Estimates for ideal, clean interfaces

We ran ML-estimated r2SCAN+rVV10 on the Ca₃AsN (100)/PbTe (110) interface and found that its work of separation W_sep is 0.93 J/m2.

When the Ta₂B (001)/Sb₂Se₃ (101) interface is calculated with ML-estimated r2SCAN+rVV10 (remark: this method failed a lab check: work of separation), the work of separation W_sep is 2.79 J/m2.